{"formula": "RbNpO2(CO3)", "sg": "Pmn21", "xc": "ML-r2SCAN and HSE06", "optical reflectivity at photon energies below Eg": 0.0586}
{"formula": "BaTa2F12", "sg": "Cmcm", "xc": "ML-r²SCAN", "optical reflectivity at photon energies below Eg": 0.0390}
{"formula": "KCa12Si4O18(SeO4)2F", "sg": "R-3m", "xc": "ML-HSE06", "optical reflectivity at photon energies below Eg": 0.0636}
{"formula": "SnSb2Se3S3", "sg": "R3", "xc": "ML-HSE06", "optical reflectivity at photon energies below Eg": 0.274}
{"formula": "Al3Tl5Ga2Se10", "sg": "P312", "xc": "ML-HSE06", "optical reflectivity at photon energies below Eg": 0.208}
{"formula": "SrS2O7", "sg": "P-1", "xc": "ML-r²SCAN", "optical reflectivity at photon energies below Eg": 0.0345}
{"formula": "PbSnF4", "sg": "P4/nmm", "xc": "ML-HSE06", "optical reflectivity at photon energies below Eg": 0.089}
{"formula": "KNiAsO4", "sg": "R-3", "xc": "ML-r2SCAN+U and HSE06", "optical reflectivity at photon energies below Eg": 0.0668}